Estimated by a model fitted to DFT

Compound; Space group; Case; Functional; Result
monoclinic HfO2; P21/c; extra Li atom between lattice sites adjacent to an extra Li atom between lattice sites; ML-estimated HSE06; binding energy (Fermi level at the host's own trapped hole's level) -0.1 eV
3C-SiC; -; S in place of one C atom next to substitutional Te on the Si sublattice; ML-predicted HSE06; binding energy when E_F lies at the conduction band's bottom -0.64 eV
α-Al2O3; -; Ca-on-Al substitution in the first coordination shell of Li occupying one Al site; estimated HSE06; association energy for Ca_Al(+1) + Li_Al(+1) → Ca_Al–Li_Al(+2) 1.16 eV